Machine-learning estimates, not calculations

When P-3m1 Mg3Sb2(0001) on R-3m YOF(01-12) is calculated with ML-r2SCAN+rVV10, the work of separation is 1 J m-2.
When Cmc21 BaMgF4(010) on Fd-3m Y2Ti2O7(110) is calculated with ML-r2SCAN+rVV10, the work of separation is 0.74 J m-2.
When cubic BAs(111)B grown on trigonal ZrSe$_{2}$(0001) is calculated with ML-r2SCAN+rVV10, the work of separation is 0.83 J m-2.
We ran ML-r2SCAN+rVV10 on cubic ScPt$_{3}$(111) grown on tetragonal Mo$_{5}$Si$_{3}$(101) and found that its work of separation is 4.11 J m-2.